These calculated values have been blurred a little, so none is exact

rutile GeO2 (space group P42/mnm), Ga on Ge's site next to Ga on Ge's site by approximate DFT-HSE06 => pair binding energy for neutral defects (energy cost of separating the pair) 0.22 eV
wurtzite AlN (space group P63mc), C on N's site next to a vacancy of Al by approximate DFT-HSE06 (remark: C_N–v_Al(0) can rearrange into a lower defect; C_N–v_Al can rearrange into a lower defect; v_Al can rearrange into a lower defect) => pair binding energy for neutral defects (energy cost of separating the pair) 1.88 eV